Surrogate-model predictions

At the ML-estimated HSE06 level, a copper interstitial beside interstitial cobalt in 4H-SiC shows an equilibrium binding energy at mid-gap of -0.05 eV.
According to ML-predicted HSE06, a nearest-neighbor pair of a Cl interstitial and a Sn atom occupying a Ga site in wurtzite GaN has a defect-pair binding energy for Sn_Ga(+1) + Cl_i(-1) → Sn_Ga–Cl_i(0) of 0.6 eV.
According to ML-HSE06, Ca on Zr's site next to Cd on Zr's site in monoclinic ZrO2 (P21/c) has a binding energy (Fermi level at mid-gap) of -0.59 eV.
According to ML-estimated HSE06, Nb occupying one Hf site in the first coordination shell of Nb substituting for Hf in monoclinic HfO2 (P21/c) (remark: shallow levels aren't counted) has a E_C − ε(0/-1) of 1.24 eV.